Rough figures, taken from calculations and perturbed at random.

The short answer is that the approximate DFT-HSE06 binding energy of the complex (neutral defects, energy cost of separating the pair) for N on O's site next to interstitial H in monoclinic HfO2 (P21/c) is about 5.00 eV.
The approximate DFT-r2SCAN number for the segregation energy normalized by the number of defects of a (10$\bar{1}$5) GB in Ru with interstitial O at site 2 and with S and C substituting for Ru at the expanded and compressed sites, respectively is about -1.10 eV.
[approximate DFT-HSE06] The (+3/+4) defect level below the bottom of the conduction band for the W-Sn pair (W$_{\mathrm{In}}$–Sn$_{\mathrm{Ga}}$) in IGZO (P2/m, #10, modeled as an ordered alloy) (remark: Sn_Ga–W_In(+4) can rearrange into a lower defect; Sn_Ga–W_In(+4) may not be converged; Sn_Ga–W_In(+3) can rearrange into a lower defect) is 1.45 eV.
Result for Ge/Si0.6875Ge0.3125 on Ge(001), approximate HSE06 with spin–orbit coupling level, valence band step from Si$_{0.6875}$Ge$_{0.3125}$ to Ge: about 0.4 eV.
Using approximate r2SCAN+rVV10 with HSE06 band edges, we find that the conduction band step from CdPSe$_3$ to SnSe$_2$ for SnSe2 on CdPSe3 is about -1.1 eV.
In this work, the shift in band alignment of Si$_{0.75}$Ge$_{0.25}$ with respect to silicon for C in place of Ge or Si at the interface of Si0.75Ge0.25 on Si(110) (1.19×10¹⁴ per cm²) (remark: the alloy is an ordered stand-in) at the approximate DFT-r2SCAN level is about 0.00 eV.
Next is Na in an interfacial interstitial site of the GaAs/Ge(110) heterostructure (at a coverage of 1.46 × 10¹⁴ atoms cm⁻²), where approximate DFT-HSE06 puts the impurity segregation energy (interface minus bulk GaAs) at about -0.14 eV.
Here the n-SBH change for the As-on-Si defect in atomic layer 3 (site 1, next to 4 Si atoms) of the Si/amorphous Pt$_{0.50}$Si$_{0.50}$ junction, sample 3 is given by approximate HSE06 with spin–orbit coupling as -0.64 eV.
According to approximate HSE06 with spin–orbit coupling, the conduction band step from In$_{0.25}$Ga$_{0.75}$N to In$_{0.25}$Al$_{0.75}$N for In0.25Ga0.75N/In0.25Al0.75N on In0.3125Ga0.6875N(0001) equals 0.8 eV.
The approximate r2SCAN+rVV10 with HSE06 band edges result for the p-type Schottky barrier height of a NbPd$_3$(101) contact to BaTi$_2$O$_5$(10$\bar{1}$) (remark: this method failed a lab check: a barrier's change between two metals on one substrate) is about 3.55 eV.
Q: What is the approximate DFT-r2SCAN activation energy for diffusion for vacancy-assisted diffusion of substitutional Ga on Ru sites in ruthenium (P6$_3$/mmc, #194, hcp)? A: about 4.87 eV.
The short answer is that the approximate DFT-HSE06 E$_{rel}$ (Si site, Si$_{0.75}$Ge$_{0.25}$ interior, main interface site = 0) for Be_Ge or Be_Si at the interface between Si and the Si$_{0.75}$Ge$_{0.25}$(001) substrate (at a coverage of 1.66 × 10¹⁴ atoms cm⁻²) (remark: the alloy is an ordered stand-in) is 0.00 eV.
The approximate DFT-HSE06 result for the binding energy of the complex (neutral defects, energy cost of separating the pair) of N on O's site next to interstitial Ga in beta-Ga2O3 (C2/m) is 2.5 eV.
For the metastable (0/+1) defect level above the top of the valence band for the Sc-N pair (Sc$_{\mathrm{Zr}}$–N$_{\mathrm{O}}$) in monoclinic zirconia (P2$_1$/c, #14) (remark: N_O–Sc_Zr(0) is lower with its parts further apart), the approximate DFT-r2SCAN value is 1.44 eV.
[approximate DFT-HSE06] The binding energy of the complex (neutral defects, energy cost of separating the pair) for the Hf-Hf pair (Hf$_{\mathrm{Si}}$–Hf$_{\mathrm{Si}}$) in beta-silicon nitride is about 0.36 eV.
The approximate DFT-HSE06 number for the binding energy of the complex (neutral defects, energy cost of separating the pair) of the B-Al pair (B$_{\mathrm{C}}$–Al$_{\mathrm{C}}$) in carbon (Fd$\bar{3}$m, #227) is about 2.16 eV.
System: an arsenic–aluminum divacancy (v$_{\mathrm{As}}$–v$_{\mathrm{Al}}$) in B3 aluminum arsenide (remark: v_Al can rearrange into a lower defect); functional: approximate DFT-HSE06; binding energy of the complex (neutral defects, energy cost of separating the pair): 3.31 eV.
For C migration by the vacancy mechanism in La2O3 (P-3m1, hexagonal, on O's site, paired with a vacancy of O, charge 0), we find the approximate DFT-r2SCAN activation barrier for 3D migration (upper bound) to be about 1.29 eV.
